# A fitted model's guesses for possibly hypothetical materials (not first-principles results)

According to ML-r2SCAN+rVV10 with HSE06 band edges, a film of Imm2 Cu2GeTe3 (101) on R-3m B (10-11) (remark: this method failed a lab check) has an electron barrier of 1.68 eV.
According to ML-r2SCAN+rVV10 with HSE06 band edges, a film of Pm-3n Mo3Ge (111) on R-3 NiTiO3 (0001) (remark: this method failed a lab check) has an electron barrier of 1.01 eV.
At the ML-r2SCAN+rVV10 with HSE06 band edges level, Fd-3m YNi2(110) on P41212 SiO2(101) (remark: this method failed a lab check) shows an electron barrier of 2.24 eV.
According to ML-r2SCAN+rVV10 with HSE06 band edges, a film of P-6m2 NbN (10-10) on F-43m LuNiSb (110) (remark: this method failed a lab check) has an electron barrier of 0.16 eV.
At the ML-r2SCAN+rVV10 with HSE06 band edges level, a film of R-3m Bi (01-12) on P2_13 RuGe (100) (remark: this method failed a lab check) shows an electron barrier of 0.34 eV.
According to ML-r2SCAN+rVV10 with HSE06 band edges, Im-3m K(100) on I-42d ZnSiP2(110), fit 3 (remark: this method failed a lab check) has an electron barrier of 0.72 eV.
According to ML-r2SCAN+rVV10 with HSE06 band edges, a film of Cmcm Hf3AlN (021) on Cmc2_1 HfGeTe4 (010) (remark: this method failed a lab check) has an electron barrier of 0.27 eV.
At the ML-r2SCAN+rVV10 with HSE06 band edges level, a film of P6_3/mmc Ti2GaC (0001) on P2_1/c LaTaO4 (100) (remark: this method failed a lab check) shows an electron barrier of 0.19 eV.
According to ML-r2SCAN+rVV10 with HSE06 band edges, a film of Pmmn TaNi3 (010) on P2_1/m TiS3 (001) (remark: this method failed a lab check) has an electron barrier of 0.10 eV.
At the ML-r2SCAN+rVV10 with HSE06 band edges level, a film of R-3m Bi (01-15) on R-3m Bi2Te2Se (0001) (remark: this method failed a lab check) shows an electron barrier of -0.81 eV.
According to ML-r2SCAN+rVV10 with HSE06 band edges, a film of P4/mmm SrNb4O6 (001) on Fm-3m NiO (100) (remark: this method failed a lab check) has an electron barrier of 2.22 eV.
According to ML-r2SCAN+rVV10 with HSE06 band edges, a film of Pm-3m YB6 (111) on R-3c AlF3 (0001) (remark: this method failed a lab check) has an electron barrier of 2.93 eV.
At the ML-r2SCAN+rVV10 with HSE06 band edges level, a film of P2_1/m Ta2Se3 (10-1) on Pnma Ca2Sn (100) (remark: this method failed a lab check) shows an electron barrier of 0.65 eV.
According to ML-r2SCAN+rVV10 with HSE06 band edges, a film of Fd-3m NdMg2 (111) on P4/nmm Bi2OS2 (001) (remark: this method failed a lab check; 4f levels left out) has an electron barrier of -0.42 eV.
At the ML-r2SCAN+rVV10 with HSE06 band edges level, P4/nmm ZrSiSe(001) on R-3 BaSnF6(11-20) (remark: this method failed a lab check) shows an electron barrier of 1.20 eV.
At the ML-r2SCAN+rVV10 with HSE06 band edges level, Fm-3m AcH2(111) on I-42m Zr3GeO8(101) (remark: this method failed a lab check) shows an electron barrier of 0.95 eV.